compound  space group  system  method  remark  result
(21-1) SnLi4YSb2Te8 surface  C2/m  -  ML-r²SCAN  -  surface energy 0.26 J/m2
Bi0.5La0.5AlO3/Ca0.5Sr0.5TiO3 on a (001) LaScO3 substrate  -  -  an ML model of a dielectric-dependent hybrid with spin–orbit coupling  this method failed a lab check  hole barrier from the first layer into the second -0.05 eV
amorphous Se-Te-Sn-In (20 at.% Te, 13 at.% Sn and 8 at.% In, balance Se)  -  -  ML-r2SCAN with HSE06's shift  a learned potential made the glass; this method failed a lab check  estimated Tauc gap 0.92 eV
WO3(001) on top of Ag2BaS2(0001)  -  -  ML-r2SCAN+rVV10 with HSE06 band edges  -  valence offset (film less substrate) -1.93 eV
(10-10) BeMg3Te4 surface  P63/mmc  -  ML-r²SCAN  -  ionization potential 5.40 eV
Tl2PbSb  Pbcm  -  ML-HSE  -  estimated band gap 0.00 eV
Zr-Co glass (38 at.% Co, balance Zr)  -  -  ML-r²SCAN  a learned potential made the glass; the modulus is about 15% above a fully relaxed glass's  Young's modulus 79 GPa
SrPtTeO6  P312  -  ML-HSE  -  electronic permittivity 3.79
Ga3Li4Ge3O12I  P21/m  -  ML-r²SCAN  -  electronic permittivity 2.94
amorphous B56Al27Hf17 oxynitride with 18% N  -  -  ML-r2SCAN+rVV10  a learned potential made the glass  Young's modulus 97 GPa
In0.0625Al0.9375As0.4375P0.5625/GaSb0.5625As0.4375 on a (001) In0.375Al0.625As substrate  -  -  ML-HSE06 with spin–orbit coupling  this method failed a lab check  electron barrier from the first layer into the second 0.20 eV
(210) GaNaS2 surface  Pna21  -  ML-r²SCAN  -  ionization potential 5.77 eV
(100) Th4NiN3 surface  Cmcm  -  ML-r²SCAN  -  work function 2.43 eV
Sn2GaLa6  Amm2  -  ML-r²SCAN  without LO-TO splitting  highest zone-center phonon 152 cm-1
Na(110) on a BeO(11−20) (wurtzite structure) substrate  -  -  ML-r2SCAN+rVV10  this method failed a lab check  work of separation 0.29 J/m²
CaSnO3/KNb0.25Ta0.75O3 on a (001) LaYO3 substrate  -  -  an ML model of a dielectric-dependent hybrid with spin–orbit coupling  this method failed a lab check  hole barrier from the first layer into the second -0.63 eV
Cr11VTa4Ti2  P-3m1  -  ML-HSE  -  estimated band gap 0.00 eV
CoNb12MnGe24  R-3m  -  ML-GGA-PBEsol  -  bulk modulus 153 GPa
Hg0.375Cd0.125Mg0.5S/Si0.28125Ge0.65625Sn0.0625 on GaAs(110)  -  -  ML-HSE06 with spin–orbit coupling  this method failed a lab check  electron barrier from the first layer into the second 0.44 eV
RhCu2P  Imm2  neutral vacant Cu site, Cu-rich  ML-r²SCAN  -  formation energy 0.12 eV
Ba  I41/amd  dilute Sr solute  ML-r²SCAN  -  heat of solution from its element 0.24 eV
Ga3Si2As3Se2S5  Pca21  -  ML-HSE  -  electronic permittivity 6.40
Ni2Nb2Rb4SeS7  R3m  -  ML-r2SCAN+rVV10  -  electron effective mass 9.1 m_e
Au2PtPd12Ti15  Pmc21  -  ML-r²SCAN  -  estimated band gap 0.00 eV
Sc4Ba3O9  R-3m  substitutional Zr on the Sc site  ML-HSE  further charges may be stable  transition level above valence band (0/-1) 4.60 eV
AuPO4  C2/c  -  ML-r²SCAN  -  electron effective mass 5.4 m_e
R-3m Sb(0001) on Pm-3m CsBr(110)  -  -  ML-r2SCAN+rVV10 with HSE06 band edges  this method failed a lab check  electron barrier 3.40 eV
amorphous titanium hafnium tantalum oxide (Hf/(Ti+Hf+Ta) = 0.33, Ta/(Ti+Hf+Ta) = 0.09)  -  -  ML-r2SCAN with HSE06's shift  a learned potential made the glass; this method failed a lab check  estimated Tauc gap 4.16 eV
Al2BaZn  F222  -  ML-r²SCAN  -  formation energy -0.25 eV/atom
Ti4Ca3BaO12  I4mm  substitutional Ta on the Ti site  an ML model of the study of a defect (r2SCAN, against HSE06's band edges)  further charges may be stable  defect's formation energy in mid-gap, under the growth that favours it -1.50 eV
Cu2CaO2  I41/amd  substitutional N on the O site  ML-HSE  further charges may be stable  transition level above valence band (0/-1) 1.00 eV
Os(0001) on a Si-ended La2SiO5(010) (X1 oxyorthosilicate structure) substrate  -  -  ML-r2SCAN+rVV10 with HSE06 band edges  -  electron barrier 2.54 eV